Surrogate-model predictions

Q: What does estimated HSE06 give for a vacancy on the O sublattice next to the Hf self-interstitial (V_{O}–Hf_{i}) in baddeleyite-type HfO2 (remark: shallow levels aren't counted)?
A: The charge-state transition level (4+/6+) referenced to the VBM is 2.46 eV.

Task: estimate the estimated HSE06 result for Li on Al's site next to a vacancy of Al in θ-Al2O3 [C2/m].
Answer: binding energy Eb for (Li_{Al}–V_{Al}) (q = -2) formed from Li_{Al} (q = -1) + V_{Al} (q = -1) (> 0 is attractive) 0.33 eV

Task: estimate the surrogate HSE06 result for As on C's site next to Mg on C's site in 4H-SiC [P63mc].
Answer: binding energy Eb for neutral pair from neutral constituents (> 0 is attractive) 2.3 eV